{"compound": "C₁₈H₁₀Br₂N₂O₂", "space_group": "P1̄, #2", "method": "ML-r2SCAN with spin–orbit coupling", "conduction band spin splitting parameter αc [eV Å]": 0.0000}
{"compound": "Cs2BaP2O6", "space_group": "R-3m", "method": "ML-r2SCAN with spin–orbit coupling", "conduction band spin splitting parameter αc [eV Å]": 0.0000}
{"compound": "Sr₂BiGaTe₅", "space_group": "Cmc2₁, #36", "method": "ML-r2SCAN with spin–orbit coupling", "conduction band spin splitting parameter αc [eV Å]": 0.6487}
{"compound": "In₂LaBiO₆", "space_group": "Fm3̄m, #225", "method": "ML-r2SCAN with spin–orbit coupling", "conduction band spin splitting parameter αc [eV Å]": 0.0000}
{"compound": "KBa₄Sb₃O", "space_group": "I4/mcm, #140", "method": "ML-r2SCAN with spin–orbit coupling", "conduction band spin splitting parameter αc [eV Å]": 0.0000}
{"compound": "Rb2CdSbH", "space_group": "P21/m", "method": "ML-r2SCAN with spin–orbit coupling", "conduction band spin splitting parameter αc [eV Å]": 0.0000}
{"compound": "Ba₂TeF₂", "space_group": "I4/mmm, #139", "method": "ML-r2SCAN with spin–orbit coupling", "conduction band spin splitting parameter αc [eV Å]": 0.0000}
{"compound": "Bi₆Ti₃MoO₁₈", "space_group": "P1, #1", "method": "ML-r2SCAN with spin–orbit coupling", "conduction band spin splitting parameter αc [eV Å]": 0.3347}
{"compound": "Rb₃SnF₇", "space_group": "P4/mbm, #127", "method": "ML-r2SCAN with spin–orbit coupling", "conduction band spin splitting parameter αc [eV Å]": 0.0000}
{"compound": "Ga₇AlAs₈", "space_group": "F4̄3m, #216", "method": "ML-r2SCAN with spin–orbit coupling", "conduction band spin splitting parameter αc [eV Å]": 0.0672}
{"compound": "H₁₅C₁₉BrN₃", "space_group": "P1̄, #2", "method": "ML-r2SCAN with spin–orbit coupling", "conduction band spin splitting parameter αc [eV Å]": 0.0000}
{"compound": "HoTa₂Ag₃O₈", "space_group": "P1̄, #2", "method": "ML-r2SCAN with spin–orbit coupling", "conduction band spin splitting parameter αc [eV Å]": 0.0000}
{"compound": "MgMnSe2", "space_group": "Pna21", "method": "ML-r2SCAN with spin–orbit coupling", "conduction band spin splitting parameter αc [eV Å]": 0.0589}
{"compound": "CaNi₃Sn₄O₁₂", "space_group": "Im3̄, #204", "method": "ML-r2SCAN with spin–orbit coupling", "conduction band spin splitting parameter αc [eV Å]": 0.0000}
{"compound": "Al₂In₄Te₆S₃", "space_group": "P4/n, #85", "method": "ML-r2SCAN with spin–orbit coupling", "conduction band spin splitting parameter αc [eV Å]": 0.0001}
{"compound": "RbMgBr3", "space_group": "C2/c", "method": "ML-r2SCAN with spin–orbit coupling", "conduction band spin splitting parameter αc [eV Å]": 0.0000}
{"compound": "Li₃Bi₂ScSe₆", "space_group": "C2/m, #12", "method": "ML-r2SCAN with spin–orbit coupling", "conduction band spin splitting parameter αc [eV Å]": 0.0000}
{"compound": "sodium tetrasilicate (Na₂Si₄O₉)", "space_group": "P6₃/m, #176", "method": "ML-r2SCAN with spin–orbit coupling", "conduction band spin splitting parameter αc [eV Å]": 0.0000}
{"compound": "Na₆Ni₂O₇", "space_group": "P1̄, #2", "method": "ML-r2SCAN with spin–orbit coupling", "conduction band spin splitting parameter αc [eV Å]": 0.0000}
{"compound": "H2PdP4O12", "space_group": "P-1", "method": "ML-r2SCAN with spin–orbit coupling", "conduction band spin splitting parameter αc [eV Å]": 0.0000}
{"compound": "Zn(NH₃)₂S₄", "space_group": "P2₁, #4", "method": "ML-r2SCAN with spin–orbit coupling", "conduction band spin splitting parameter αc [eV Å]": 0.1029}
{"compound": "La4Y4Se9S3", "space_group": "Pnma", "method": "ML-r2SCAN with spin–orbit coupling", "conduction band spin splitting parameter αc [eV Å]": 0.0000}
{"compound": "Ba₂LaSbO₆", "space_group": "R3̄, #148", "method": "ML-r2SCAN with spin–orbit coupling", "conduction band spin splitting parameter αc [eV Å]": 0.0000}
{"compound": "RbLiGa₂Br₈", "space_group": "R3c, #161", "method": "ML-r2SCAN with spin–orbit coupling", "conduction band spin splitting parameter αc [eV Å]": 0.0709}
{"compound": "Ga₂Se₂S", "space_group": "Cc, #9", "method": "ML-r2SCAN with spin–orbit coupling", "conduction band spin splitting parameter αc [eV Å]": 0.1478}
{"compound": "Li₂HfSc₄SiO₁₁", "space_group": "P4/nmm, #129", "method": "ML-r2SCAN with spin–orbit coupling", "conduction band spin splitting parameter αc [eV Å]": 0.0000}
{"compound": "Ba₆ZrAl₄C₂S₁₀", "space_group": "P2₁/c, #14", "method": "ML-r2SCAN with spin–orbit coupling", "conduction band spin splitting parameter αc [eV Å]": 0.0000}
{"compound": "Ba₄As₂ICl", "space_group": "R3̄m, #166", "method": "ML-r2SCAN with spin–orbit coupling", "conduction band spin splitting parameter αc [eV Å]": 0.0000}
{"compound": "LiCl₂", "space_group": "P1̄, #2", "method": "ML-r2SCAN with spin–orbit coupling", "conduction band spin splitting parameter αc [eV Å]": 0.0000}
{"compound": "C4H10BaN8O6", "space_group": "P-1", "method": "ML-r2SCAN with spin–orbit coupling", "conduction band spin splitting parameter αc [eV Å]": 0.0000}
{"compound": "calcium magnesium oxide (CaMgO₂)", "space_group": "Pnma, #62", "method": "ML-r2SCAN with spin–orbit coupling", "conduction band spin splitting parameter αc [eV Å]": 0.0000}
{"compound": "Na₇O₂FCl₂", "space_group": "P4₂/mmc, #131", "method": "ML-r2SCAN with spin–orbit coupling", "conduction band spin splitting parameter αc [eV Å]": 0.0000}